Within ML-r²SCAN, (Y$_2$O$_3$)$_{0.299}$(HfO$_2$)$_{0.429}$(ZrO$_2$)$_{0.143}$(SiO$_2$)$_{0.13}$ glass (remark: a learned potential made the glass) is found to have a low-frequency dielectric constant of 18.0.
Within ML-r²SCAN, Si$_{17}$B$_{38}$C$_{25}$N$_{20}$ glass (at.%, ρ = 2.394 g/cm³) (remark: a learned potential made the glass) is found to have a low-frequency dielectric constant of 10.8.